Output of a DFT surrogate for possibly hypothetical materials (not calculations)

At the ML-r2SCAN with HSE06 band edges level, Zr_{Ga} in Al7 Ga1 N8 (space group Cm, monoclinic) (remark: further charges may be stable) shows a (0/+) defect level above the top of the valence band of 4.35 eV. According to ML-DFT-HSE06, Seᵢ in Bi1 Li9 Se4 Sn1 Te1 (space group I4₁/a, tetragonal) (remark: further charges may be stable) has a (0/+) defect level above the top of the valence band of 0.20 eV. According to ML-DFT-HSE06, N_{O} in trirutile magnesium bismuthate (remark: further charges may be stable) has a (0/+) defect level above the top of the valence band of 0.95 eV. At the ML-DD-RSH-CAM level, F vacancy in LiBPdPtF10 (space group Pmmm) (remark: further charges may be stable) shows a (0/+) defect level above the top of the valence band of 3.37 eV. According to ML-DFT-HSE06, W_{Sb} in antimony(V) selenide (Sb₂Se₅) (space group C2/c, monoclinic) (remark: further charges may be stable) has a (0/+) defect level above the top of the valence band of 0.68 eV. At the ML-DFT-HSE06 level, Al on Zn's site in MgCd2ZnSe4 (space group I-4) (remark: further charges may be stable) shows a (0/+) defect level above the top of the valence band of 2.23 eV. At the ML-r2SCAN with HSE06 band edges level, V_{O} in Be1 O3 Zn2 (space group Imm2, orthorhombic) (remark: further charges may be stable) shows a (0/+) defect level above the top of the valence band of 2.24 eV. According to ML-r2SCAN with HSE06 band edges, N on O's site in Ag2VO2(AsO4) (space group P-1) (remark: further charges may be stable) has a (0/+) defect level above the top of the valence band of 0.72 eV.